Surrogate-model predictions for real and hypothetical materials.

Ho2Sc4AlSi3Au2 (P21/m), (012) surface / ML-r²SCAN / specific surface energy: 1.38 J/m2
YOCl (Pmmn), interstitial Y, at the defect's most favorable μ limit / ML-r2SCAN+rVV10 with HSE06 band edges (remark: further charges may be stable) / defect formation enthalpy with the Fermi energy at midgap: -1.11 eV
Re2BrF7 (P2/c) / ML-r2SCAN+rVV10 / bulk modulus B0: 28.6 GPa
Ra2ZrTiNb4O16 (P-3m1) / ML-r²SCAN / effective hole mass: 2.47 m₀
Mo (Im-3m), isolated Au solute atom / ML-r²SCAN / enthalpy of solution from the pure element: 1.25 eV
rhombohedral RbDyO2(10-14)/trigonal La2O2Se(0001) / ML-r2SCAN+rVV10 with HSE06 band edges (remark: 4f levels left out) / ΔEv (RbDyO2 relative to La2O2Se): -1.39 eV
Na2SrSm2Tl2Te6 (P1), Zn on Sm's site, in the growth that favours it most / ML-r2SCAN with HSE06 band edges (remark: further charges may be stable) / defect formation enthalpy with the Fermi energy at midgap: 0.49 eV
Li6ZnO4 (P42/nmc) / ML-r²SCAN / shear modulus: 65 GPa